Machine-learning estimates, not calculations

With estimated r²SCAN+rVV10, we obtain for P63/mmc MoSe2(0001) on R-3m Sr3V2O8(0001) a W_sep of 0.35 J m⁻².
With estimated r²SCAN+rVV10, we obtain for rhombohedral Bi₃Se₄(0001)/D03 LaMg₃(100) a W_sep of 2.37 J m⁻².